# Output of a DFT surrogate for known or invented materials

[ML-r2SCAN+U] cubic Co2TaO4Br in I-43m, cubic: maximum spin moment within an atomic sphere = 2.55 μB
[ML-r²SCAN] monoclinic ZrSnCa2O6 in P21/c, monoclinic: m* (hole polaron) = 7.4 m_0
[ML-r²SCAN] Rb2Na2TiS4 in P21/c: Debye sound velocity vD = 2.25 km/s
[ML-r²SCAN] tetragonal Co3CrTa4 in P4/mmm, tetragonal: bulk modulus −V(∂P/∂V) = 223 GPa